The numbers that follow are not calculations or measurements: all are machine-learned estimates of what the specified method would give. Some random noise has been added.

The ML-predicted HSE06 functional places the complex binding energy for neutral defects (positive if bound) for the Cl(O)–Scᵢ pair in rutile titania (P4₂/mnm) at about -0.3 eV.
Q: What is the ML-predicted HSE06 binding energy E_b (neutral pair from neutral constituents, positive means attraction) for a Ti-on-Si substitution adjacent to a Hf self-interstitial (Ti_Si–Hfᵢ) in hafnon (HfSiO₄)? A: 1.5 eV.
System: a single Nb adatom in the first coordination shell of P at a site normally held by S in single-layer WS2; functional: ML-predicted HSE06; neutral-pair binding energy (positive when the pair is more stable than its separate neutral parts): 1.82 eV.
Within ML-predicted HSE06, the binding energy of the complex (positive = bound) for neutral pair from neutral constituents for B on Zn's site next to interstitial Ru in wurtzite ZnO (P63mc) comes to about 1.4 eV.
The table lists the ML-predicted HSE06 binding energy E_b (neutral pair from neutral constituents, > 0 is attractive) for F on Se's site next to interstitial Mn in zinc-blende ZnSe (F-43m) as 1.0 eV.
For a pair made of a tellurium-on-fluorine substitution and a cadmium-on-calcium substitution in fluorite CaF₂, the complex binding energy for neutral defects (isolated defects minus complex) expected from ML-predicted HSE06 is 0.68 eV.
Note that the ML-predicted HSE06 pair binding energy (neutral defects, energy released on pairing) for Se on N's site next to interstitial Cr in BN (F-43m) is 0.0 eV.
Checked the ML-predicted HSE06 binding energy (positive if they attract) (between neutral defects) for the complex formed by a zinc dopant on a gallium site and a tellurium dopant on an arsenic site in zinc-blende AsGa (F4̄3m) and got about 1.9 eV.
ML-predicted HSE06 predicts the binding energy E_b (positive means attraction) for neutral pair from neutral constituents for the complex formed by Pd on the Ga site and B on the Ga site in beta-Ga2O3 (C2/m) to be 0.5 eV.
If you need the association energy (energy released on pairing) for neutral pair from neutral constituents for the Si-Al pair (Si$_{O}$–Al$_{Ti}$) in anatase TiO$_{2}$, ML-predicted HSE06 gives 1.20 eV.
Our ML-predicted HSE06 estimate of the binding energy (positive if they attract) (between neutral defects) for a C–vacancy defect pair (C_Ca–Vac_Ca) in CaF2 (calcium difluoride) (Fm-3m) is about 6.49 eV.
System: the Cl_i–Nb_Zn complex in zinc-blende ZnTe; functional: ML-predicted HSE06; association energy (> 0 is attractive) for neutral pair from neutral constituents: 3.1 eV.
Turning to the Sc_i–H_i pair in monoclinic ZrO2, the ML-predicted HSE06 E_b (positive means attraction) for neutral defects amounts to about 0.6 eV.
The ML-predicted HSE06 data give the association energy for neutral defects (positive if bound) for F on Te's site next to Ru on Cd's site in zinc-blende CdTe (F-43m) as 0.2 eV.
Note on the zinc–yttrium complex (Zn_i–Y_Ti) in rutile titanium dioxide: Eb (neutral defects, energy released on pairing) with ML-predicted HSE06 is about 3.5 eV.
At the ML-predicted HSE06 level, the neutral complex binding energy for the Au adatom immediately neighbouring a single P atom replacing Te in single-layer MoTe2 is 1.8 eV.
Within ML-predicted HSE06, the binding energy (positive if they attract) (between neutral defects) for the Pd-Si pair (Pdᵢ–Si_{W}) in tungstenite (WS₂) (P6₃/mmc) comes to 1.1 eV.
ML-predicted HSE06 puts the pairing energy (neutral pair from neutral constituents, > 0 is attractive) for the N–Cl complex (N<sub>i</sub>–Cl<sub>O</sub>) in theta-Al<sub>2</sub>O<sub>3</sub> at 2.1 eV.
